Compound	Space group	System	Theory	Remark	ε(1+/0) − Ev [eV]
BaPSe3	P2_1/c, monoclinic	substitutional N on the Se site	ML-r2SCAN+rVV10 with HSE06 band edges	further charges may be stable	0.45
Ag2BeSiS4	I-4, tetragonal	S-on-Si antisite	ML-HSE06	further charges may be stable	0.92
Ba2Ge5N8	Pmn21	N vacancy	ML-DD-RSH-CAM	further charges may be stable	2.72
Al3BC3	Pnma	C vacancy	ML-r2SCAN with HSE06 band edges	further charges may be stable	1.67
Si10H6N2O4	P-1	N vacancy	ML-DD-RSH-CAM	further charges may be stable	1.54
Ca4GeP4	P4_2/nmc, tetragonal	Li interstitial	ML-r2SCAN with HSE06 band edges	further charges may be stable	0.75
SrHf4(PO4)6	R-3	interstitial Hf	ML-r2SCAN with HSE06 band edges	further charges may be stable	5.76
ordered SiSe1.5S0.5	Cm, monoclinic	substitutional F on the S site	ML-r2SCAN+rVV10 with HSE06 band edges	further charges may be stable	1.00